Properties predicted by machine learning for possibly hypothetical materials (not calculations).

With an ML model of the study of adsorption in HSE06 (starting from r2SCAN's structures), we obtain for the (11-24) facet of C2InTeZr4 [P-6m2] an adsorption energy of H by HSE06 of -1.1 eV. Calculations on the Ge_Zn + Zn_Ge antisite pair in GeTe2Zn [Pm] (charge: 0) with ML-r2SCAN+rVV10 yield an energy to exchange two nearby atoms of 0.3 eV.